# Approximate values from a learned model for real and hypothetical materials (not first-principles results)

non-crystalline Sn<sub>0.48</sub>In<sub>0.39</sub>Ga<sub>0.13</sub>O<sub>1.74</sub> by ML-r2SCAN+rVV10 (remark: a learned potential made the glass) -> energy of formation from the elements -1.8 eV atom⁻¹